Compound	Space group	Case	Method	Remark	Result
junction between BaTi₀.₂₅Hf₀.₇₅O₃ and barium stannate, (001) orientation, at the in-plane lattice constant of SrSnO₃	-	-	an ML model of a dielectric-dependent hybrid with spin–orbit coupling	this method failed a lab check	conduction band offset (BaSnO₃ relative to BaHf₀.₇₅Ti₀.₂₅O₃) -1.45 eV
amorphous Si50Ti33Sr17 oxide	-	-	ML-DFT (r2SCAN)	a learned potential made the glass	DC dielectric constant 9.9
KYSe₂	Fdd2, orthorhombic	-	ML-DFT (r2SCAN)	-	average electron effective mass 0.60 m0
Ti2WN4	Cmmm	-	ML-DFT (r2SCAN)	-	ħω_p 4.31 eV
Ta3VTe8	F-43m	-	ML-hybrid DFT (HSE06)	-	estimated E_gap 0.00 eV
Ca₃Mn₃Sn₈O₂₂	R3, rhombohedral	-	ML-DFT (r2SCAN)	without LO-TO splitting	ω_max(Γ) 672 cm^-1
1L molybdenum disulfide in contact with zirconium silicon selenide	-	-	ML-r2SCAN+rVV10 with HSE06 band edges	this method failed a lab check	φ_Bn 0.81 eV
Sr₃Ti₆OsN₁₁	I4₁/amd, tetragonal	neutral Ti vacancy, Ti-rich	ML-DFT (r2SCAN)	-	defect formation energy 6.23 eV
ScCrO₄Cl	C2/m, monoclinic	-	ML-r2SCAN+U	-	valence-band hole effective mass 2.78 m0
NbSe2O7	P21	at 300 K	ML-DFT (r2SCAN)	-	isotopically pure lattice thermal conductivity 1.07 W/m·K
RbAl₃Sb₂Te₂	I4̄m2, tetragonal	-	ML-r2SCAN+rVV10	without LO-TO splitting	ω_max(Γ) 362 cm^-1
Ba2Lu2Se5	Cmc21	Si on Lu's site, in the growth that favours it most	ML-r2SCAN with HSE06 band edges	further charges may be stable	energy of defect formation with the Fermi level at the gap centre 1.11 eV
Bi₂Mg₈O₁₁ (010)	Aem2, orthorhombic	from the bulk band edges	ML-hybrid DFT (HSE06)	-	E_vac − E_VBM 4.77 eV
CaRe8Ru47	P-6m2	-	ML-DFT (r2SCAN)	-	formation enthalpy 0.01 eV atom⁻¹
KNaNpO₃	Cmcm, orthorhombic	-	ML-DFT (r2SCAN)	-	formation enthalpy -2.60 eV atom⁻¹
FrSc₂F₇	Cmmm, orthorhombic	-	ML-DFT (r2SCAN)	-	static k value 9.5